# Properties predicted by machine learning for known or invented materials

We ran ML-DFT (r2SCAN) on monoclinic O<sub>8</sub>PtTlW<sub>2</sub> (#12) and found that its density-of-states mass of conduction electrons is 4 mₑ.
We ran ML-DFT (r2SCAN) on La7In7Ge3Au (P4/mbm) and found that its root mean square (RMS) electron velocity on the Fermi surface is 3.0 ×10⁵ m/s.
When BaSr3Lu2Pt3O13 (Cmcm) is calculated with ML-DFT (r2SCAN), the energy difference between the first and second conduction bands is 0.0 eV.
When monoclinic AcS<sub>6</sub>Sb<sub>3</sub> (#11) is calculated with ML-r2SCAN shifted to the HSE06 gap, the long-wavelength birefringence is 0.22.
We ran ML-DFT (r2SCAN) on rhombohedral CaCuO<sub>2</sub> (#166) and found that its phonon cut-off frequency ν<sub>max</sub> is 678 cm-1.
We ran ML-hybrid DFT (HSE06) on cubic N<sub>26</sub>SbY<sub>27</sub> (#225) and found that its mean atomic volume is 15 Å3/atom.
We ran ML-DFT (r2SCAN) on orthorhombic Al<sub>4</sub>HfSc (#47) and found that its characteristic Debye temperature Θ is 503 K.
We ran ML-DFT (r2SCAN) on trigonal Hf3Ta3ReSn3 (P-3m1, No. 164) and found that its resistivity–mean free path product (ρλ) is 21 ×10⁻¹⁶ Ω m².
We ran ML-DFT (r2SCAN) on Ir3Pd (I4/mmm) and found that its reflectance at 650 nm is 79 %.
We ran ML-DFT (r2SCAN) on GeBi4S8 (F-43m) and found that its band center of the strongest IR absorption is 185 cm-1.
When hexagonal Ni<sub>13</sub>P<sub>2</sub>Ta<sub>3</sub> (#191) is calculated with ML-DFT (r2SCAN), the characteristic Debye temperature Θ is 438 K.
We ran ML-DFT (r2SCAN) on tetragonal AsFZr<sub>4</sub> (#124) and found that its interband part of Im ε(ω) at a photon energy of 1 eV is 34.